Within ML-r2SCAN, HfTeO5 [P-1] is found to have an E$_{coh}$ per atom of 5.45 eV per atom. BaSn$_3$Te$_4$ [Cmmm] was studied in ML-r2SCAN, where its E$_{coh}$ per atom equals 3.29 eV per atom. Within ML-r2SCAN, Ta4V3Sc [Pmmm] is found to have an E$_{coh}$ per atom of 6.25 eV per atom. Within ML-r2SCAN, YMn2ZnC [Cmcm, #63] is found to have an E$_{coh}$ per atom of 4.19 eV per atom.